Machine-learning estimates, not calculations

rhombohedral RhF3(10-14)/rock-salt NaH(100) junction by ML-predicted r2SCAN+rVV10 -> work of separation per unit area 3.1 J/m²
P4/mmm NbIr(110) on P63/mcm Hf5Si3(0001) by ML-predicted r2SCAN+rVV10 -> work of separation per unit area 4.5 J/m²
rhombohedral Ti2O3(0001)/rhombohedral CaCO3(0001) junction by ML-predicted r2SCAN+rVV10 (remark: this method failed a lab check: work of separation) -> work of separation per unit area 1.3 J/m²
Pca21 ZrO2(100) on P-1 Ca2V2O7(101) by ML-predicted r2SCAN+rVV10 -> work of separation per unit area 1.1 J/m²
I4/mcm Hf2Ge(211) on P63/mmc Ti2GaN(0001) by ML-predicted r2SCAN+rVV10 -> work of separation per unit area 4.1 J/m²
cubic TiC(100)/tetragonal Ti5Te4(110) junction by ML-predicted r2SCAN+rVV10 -> work of separation per unit area 0.9 J/m²
CsCl-type YbIn(110)/hexagonal HfB2(11-20) junction by ML-predicted r2SCAN+rVV10 -> work of separation per unit area 2.8 J/m²
Al-terminated Ta2AlC(0001) (211 MAX structure) with a Sn(100) overlayer by ML-predicted r2SCAN+rVV10 (remark: this method has passed no lab check, and failed one on pairs that react) -> interface separation energy 1.8 J/m²
hexagonal AuSn(10-11)/tetragonal MoSi2(001) junction by ML-predicted r2SCAN+rVV10 -> work of separation per unit area 2 J/m²
orthorhombic Rb2PtS2(013)/trigonal MgI2(0001) junction by ML-predicted r2SCAN+rVV10 -> work of separation per unit area 0.3 J/m²
hexagonal MoTe2(0001)/tetragonal CsAgO(110) junction by ML-predicted r2SCAN+rVV10 -> work of separation per unit area 0.3 J/m²
Fd-3m C(110) on F-43m LiAlGe(110) by ML-predicted r2SCAN+rVV10 -> work of separation per unit area 3.5 J/m²
cubic AgCl(110)/orthorhombic Bi2GeO5(100) junction by ML-predicted r2SCAN+rVV10 -> work of separation per unit area 0.9 J/m²
Mo-terminated Mo2B(001) (CuAl2 structure) with a La(111) overlayer by ML-predicted r2SCAN+rVV10 (remark: this method has passed no lab check, and failed one on pairs that react) -> interface separation energy 3.1 J/m²
cubic ScPt(111)/trigonal Li2CeP2(0001) junction by ML-predicted r2SCAN+rVV10 (remark: this method failed a lab check: work of separation) -> work of separation per unit area 1.5 J/m²
hexagonal AuSn(0001)/chalcopyrite CuAlTe2(110) junction by ML-predicted r2SCAN+rVV10 (remark: this method failed a lab check: work of separation) -> work of separation per unit area 1 J/m²
P63/mmc Ru(10-10) on I4/mmm Li2CN2(101) by ML-predicted r2SCAN+rVV10 (remark: this method failed a lab check: work of separation) -> work of separation per unit area 0.9 J/m²
Heusler Co2FeGa(100)/spinel MgIn2S4(100) junction by ML-predicted r2SCAN+rVV10 (remark: this method failed a lab check: work of separation) -> work of separation per unit area 1.9 J/m²
tetragonal Ta2Si(211)/bcc W(110) junction by ML-predicted r2SCAN+rVV10 -> work of separation per unit area 5.8 J/m²
Pm-3m Na3OCl(110) on Fd-3m La2Hf2O7(110) by ML-predicted r2SCAN+rVV10 -> work of separation per unit area 0.9 J/m²
Pm-3m Sc3InN(100) on P-3m1 CaMg2Sb2(10-11) by ML-predicted r2SCAN+rVV10 (remark: this method failed a lab check: work of separation) -> work of separation per unit area 1.3 J/m²
P63/mmc Hf2S(10-10) on Fm-3m NdTe(100) by ML-predicted r2SCAN+rVV10 -> work of separation per unit area 1 J/m²
P-4m2 CdZnTe2(112) [zincblende (110)] on I-42d AgGaTe2(110) by ML-predicted r2SCAN+rVV10 -> work of separation per unit area 0.8 J/m²
tetragonal Sr2TiO4(001)/rhombohedral La4Ti3O12(10-14) junction by ML-predicted r2SCAN+rVV10 -> work of separation per unit area 1 J/m²
P-3m1 BaMg2P2(10-11) on Pm-3m CsPbBr3(100) by ML-predicted r2SCAN+rVV10 -> work of separation per unit area 0.7 J/m²
cubic ScPt(111)/cubic Cs2SnCl6(111) junction by ML-predicted r2SCAN+rVV10 (remark: this method failed a lab check: work of separation) -> work of separation per unit area 1.7 J/m²
rock-salt NiO(100)/orthorhombic SrSnO3(010) junction by ML-predicted r2SCAN+rVV10 -> work of separation per unit area 2.4 J/m²
cubic Yb(100)/orthorhombic LaGaO3(001) junction by ML-predicted r2SCAN+rVV10 (remark: this method failed a lab check: work of separation) -> work of separation per unit area 1.8 J/m²
P63/mmc Re(10-11) on I-42m Cu2HgGeS4(103) by ML-predicted r2SCAN+rVV10 (remark: this method failed a lab check: work of separation) -> work of separation per unit area 3 J/m²
orthorhombic SrNbO3(010)/cubic ZnSe(100) junction by ML-predicted r2SCAN+rVV10 (remark: this method failed a lab check: work of separation) -> work of separation per unit area 1.4 J/m²
ε-Cu15Si4(100)/tetragonal V5Si3(110) junction by ML-predicted r2SCAN+rVV10 -> work of separation per unit area 3.8 J/m²
Pm-3m TiTc(100) on Pbcn FeAl3Si2(001) by ML-predicted r2SCAN+rVV10 -> work of separation per unit area 5.2 J/m²